Estimates, from a fitted model

For each compound: ML-estimated Young's modulus [GPa]; ML-estimated formation enthalpy [eV/atom]
Nb₀.₅₃Ho₃Ta₀.₄₇O₇ (Fm3̄m, cubic): 203 -3.68
ZrTiYNbSi₄: 229 -0.82
Mn₂B₂Os (Cmmm, orthorhombic): 340 -0.32
Fe₃.₅₁Ge₀.₄₉N₀.₈₆: 197 -0.10
Y₂B₅: 254 -0.67
La₃ScSe₆ (P2₁2₁2, orthorhombic): 77 -2.16
NbC₀.₈₆₇₆N₀.₀₉₆₄: 449 -0.73
HfTaNbScHN₅: 397 -1.48
I₂Br₄O₁₅: 33.6 -0.09
Hf₃Al₁.₂Si₀.₈: 206 -0.61
Pm-3m Tm3PbSi: 126 -0.76
Ba₃Fe₂N₄: 71 -0.70
Li₁₆.₃₄Rh₀.₀₈Ge₄: 49.8 -0.34
Zr₀.₆Mo₀.₄C: 433 -0.72
Ta₀.₃₃Pd₀.₀₄₅Pt₀.₄₀₅Al₀.₂₂ (P6₃/mmc, hexagonal): 213 -0.72
Dy5In5Co12Fe4Si6: 171 -0.44
Co₃Ge₂ (P3̄m1, trigonal): 202 -0.20
La₂Ni₇P₄: 185 -0.89
F: 8.9 -0.22
Fe₃.₆₈Ge₀.₃₂N₀.₉₅: 180 -0.09
Ti₀.₃₈Ta₀.₃₇₁Cr₀.₁₅₉V₀.₀₉C: 483 -0.72
NdDy₂NbO₇: 192 -3.62
Fe₃SbO₇: 226 -1.66
CsN₀.₁Ge₀.₉: 17.6 -0.28
GaAu₅: 60 -0.06
Rb3Ta2CuSe12: 23.2 -0.80
YHo2TaO7: 216 -3.74
TiSi0.1Ge1.9: 208 -0.49
MoSe₁.₉₅S₀.₀₅: 81 -0.80
Hf6LiSi2: 170 -0.48
Ti₀.₉W₀.₁C: 480 -0.92
Ta₀.₄₃V₀.₂₁Ti₀.₀₇₂CAu₀.₂₈₈: 297 -0.31